Estimates for ideal, clean interfaces

Cmc21 Sr2Nb2O7(010) on F-43m SiGe(110); ML-predicted r2SCAN+rVV10; interfacial work of separation 1.22 J m-2
orthorhombic CuSe2(010) covered by anti-ThCr2Si2-type Gd2BiO2(101); ML-predicted r2SCAN+rVV10; interfacial work of separation 1.32 J m-2
tetragonal Mo2N(100) covered by tetragonal NbRu(111); ML-predicted r2SCAN+rVV10; interfacial work of separation 4.19 J m-2
hexagonal La(0001) covered by cubic PmPo(100); ML-predicted r2SCAN+rVV10; interfacial work of separation 1.53 J m-2
B35 CoSn(10-10) covered by cubic Nb3Sn(100); ML-predicted r2SCAN+rVV10; interfacial work of separation 3.61 J m-2
Pmmn RuB2(100) on R-3m BaNiF6(11-20); ML-predicted r2SCAN+rVV10 (remark: this method failed a lab check: work of separation); interfacial work of separation 2.26 J m-2
tetragonal Ba2ZnN2(001) covered by monoclinic TiS3(001); ML-predicted r2SCAN+rVV10; interfacial work of separation 0.77 J m-2
Cmcm Hf3AlN(010) on Fm-3m YH2(110); ML-predicted r2SCAN+rVV10; interfacial work of separation 1.98 J m-2
hexagonal Ru7B3(10-10) covered by cubic Fe(110); ML-predicted r2SCAN+rVV10; interfacial work of separation 4.83 J m-2
KBr(001) (rock salt type) with a V(110) overlayer; ML-predicted r2SCAN+rVV10 (remark: this method failed a lab check: a work of adhesion's change between two substrates); interfacial work of separation 0.49 J m-2
trigonal TiTe2(0001) covered by B2 ThTe(110); ML-predicted r2SCAN+rVV10; interfacial work of separation 1.07 J m-2
cubic La(110) covered by tetragonal Nb5Ge3(110); ML-predicted r2SCAN+rVV10; interfacial work of separation 2.83 J m-2
cubic CaSe(100) covered by trigonal BaZnO2(01-12); ML-predicted r2SCAN+rVV10; interfacial work of separation 1.24 J m-2
tetragonal MnO2(100) covered by γ-Ni(110); ML-predicted r2SCAN+rVV10 (remark: this method failed a lab check: work of separation); interfacial work of separation 1.97 J m-2
Pm-3m LaCd(110) on R-3c LaAlO3(10-14); ML-predicted r2SCAN+rVV10 (remark: this method failed a lab check: work of separation); interfacial work of separation 1.81 J m-2
trigonal MgBr2(0001) covered by cubic SnTe(100); ML-predicted r2SCAN+rVV10; interfacial work of separation 0.21 J m-2
hexagonal CrSi2(10-10) covered by B1 LaBi(100); ML-predicted r2SCAN+rVV10 (remark: this method failed a lab check: work of separation); interfacial work of separation 1.85 J m-2
Fm-3m Al(111) on Ama2 Sr2SnS4(010); ML-predicted r2SCAN+rVV10 (remark: this method failed a lab check: work of separation); interfacial work of separation 0.54 J m-2
orthorhombic Ba2ZnSb2(011) covered by orthorhombic IrSi(011); ML-predicted r2SCAN+rVV10 (remark: this method failed a lab check: work of separation); interfacial work of separation 1.58 J m-2
cubic SrTl(111) covered by face-centered cubic Au(111); ML-predicted r2SCAN+rVV10; interfacial work of separation 1.94 J m-2
tetragonal MgF2(100) covered by orthorhombic SiSe2(100); ML-predicted r2SCAN+rVV10; interfacial work of separation 0.16 J m-2
cubic CoSi2(110) covered by tetragonal Hf2Ge(112); ML-predicted r2SCAN+rVV10; interfacial work of separation 3.71 J m-2
tetragonal Fe2B(101) covered by orthorhombic V2B3(010); ML-predicted r2SCAN+rVV10; interfacial work of separation 4.93 J m-2
orthorhombic Ag3Sn(100) covered by hexagonal MoC(10-11); ML-predicted r2SCAN+rVV10; interfacial work of separation 2.42 J m-2